Rough figures, taken from calculations and perturbed at random

{"compound": "wurtzite GaN", "space_group": "P63mc", "system": "B on Ga's site next to interstitial F", "method": "approximate HSE06", "remark": "B_Ga–F_i can rearrange into a lower defect; F_i can rearrange into a lower defect", "complex binding energy for Fermi energy at the conduction band edge (> 0 is attractive) [eV]": 0.14}
{"compound": "rutile GeO2", "space_group": "#136", "system": "H_i–Vac_O pair", "method": "approximate HSE06", "remark": "the atom fills the vacancy; at or just beyond a band edge in HSE06", "charge-state transition level (+/-) referenced to the VBM [eV]": 4.22}
{"compound": "cubic C", "space_group": "#227", "system": "C_i–Be_C pair", "method": "approximate HSE06", "remark": "Be_C–C_i(0) has rearranged away from the named sites", "charge-state transition level (0/2-) referenced to the VBM [eV]": 5.09}
{"compound": "4H-SiC", "space_group": "#186", "system": "Si_C–F_C pair", "method": "approximate HSE06", "charge-state transition level (0/-) referenced to the VBM [eV]": 3.13}
{"compound": "B4 ZnO", "system": "H_i–F_O pair", "method": "approximate HSE06", "remark": "F_O–H_i(+2) is lower with its parts further apart", "complex binding energy for F_O[+] + H_i[+] → (F_O–H_i)[2+] (> 0 is attractive) [eV]": -0.72}
{"compound": "monoclinic ZnGaInO4", "space_group": "#10", "system": "Vac_O–Mg_Zn pair, atomically ordered alloy", "method": "approximate HSE06", "complex binding energy for neutral pair from neutral constituents (> 0 is attractive) [eV]": -0.79}
{"compound": "monoclinic ZrO2", "space_group": "P21/c", "system": "vacancy of O next to a vacancy of O", "method": "approximate HSE06", "complex binding energy for Vac_O[+] + Vac_O[2+] → (Vac_O–Vac_O)[3+] (> 0 is attractive) [eV]": -0.38}
{"compound": "α-quartz SiO2", "system": "Vac_O–As_Si pair", "method": "approximate HSE06", "complex binding energy for As_Si[0] + Vac_O[0] → (As_Si–Vac_O)[0] (> 0 is attractive) [eV]": 2.19}
{"compound": "C-type Y2O3", "system": "H_i–F_O pair", "method": "approximate HSE06", "charge-state transition level (-/2-) referenced to the VBM [eV]": 5.56}
{"compound": "α-Al2O3", "space_group": "R-3c", "system": "F on O's site next to Ti on Al's site", "method": "approximate HSE06", "complex binding energy for F_O[-] + Ti_Al[-] → (F_O–Ti_Al)[2-] (> 0 is attractive) [eV]": 0.88}
{"compound": "beta-Ga2O3", "space_group": "C2/m", "system": "Al on Ga's site next to Fe on Ga's site", "method": "approximate HSE06", "complex binding energy for Al_Ga[0] + Fe_Ga[+] → (Al_Ga–Fe_Ga)[+] (> 0 is attractive) [eV]": 0.09}
{"compound": "α-BeO", "system": "F_O–B_Be pair", "method": "approximate HSE06", "remark": "B_Be–F_O can rearrange into a lower defect", "charge-state transition level (-/2-) referenced to the VBM [eV]": 7.41}